Learned estimates of DFT results for known or invented materials.

We ran ML-DFT (r2SCAN) on In2Pt2Al in Immm and found that its ε_2^inter(3 eV) is 10.8.

When ScBeCF in R-3m is calculated with ML-r2SCAN+D4, the Young's modulus E is 203 GPa.

When TaPt6Cu in P4/mmm is calculated with ML-DFT (r2SCAN), the elastic tensor component C44 is 119.5 GPa.

We ran ML-DFT (r2SCAN) on BaAl4O7 in Cmcm and found that its ∂E_g/∂p is 52 meV/GPa.